Approximate values from a learned model (not calculations)

Within ML-r2SCAN, tetragonal Ti₆Zn₅Ag (P4/mmm) is found to have a predicted Eg of 0.0 eV. Within ML-r2SCAN, tetragonal Ti₂InGa₂SnAu₂ (I4/mmm) is found to have a predicted Eg of 0.0 eV.